Values estimated by a neural network for known or invented materials (not simulated directly).

- Zn$_x$Cd$_{1-x}$Se (x = 0.0625)/Zn$_{0.1875}$Cd$_{0.3125}$Mg$_{0.5}$Se heterojunction, pseudomorphic on InP(110): ML-HSE06 with spin–orbit coupling (remark: this method failed a lab check) conduction band offset (second layer relative to the first layer) 0.65 eV